Estimates from a network trained on simulations for materials that may not exist (not first-principles results):

HfScMn2FeCu7(010) slab [P2/c] by ML-PBEsol => work function 4.4 eV
NaZr2Zn2 [I4/mmm], (110) surface by ML-r2SCAN+rVV10 => work function 3.7 eV
Lu3RuSe2 [I-42d], (110) surface by ML-r2SCAN => work function 3.2 eV
Ca4ScAg5(110) slab [P4/mmm] by ML-r2SCAN => work function 3.0 eV